# Estimates from a network trained on simulations for materials that may not exist (not first-principles results)

At the ML-r²SCAN+D3 level, a-Ga–Ge–Te (8 at.% Ga, 14 at.% Ge and 78 at.% Te) (remark: a learned potential made the glass) shows an energy of formation per atom of 0.0 eV atom⁻¹.

At the ML-r2SCAN meta-GGA level, a dilute Nb solute in In [I41/amd] shows a solution enthalpy referenced to the pure solute element of 1.3 eV.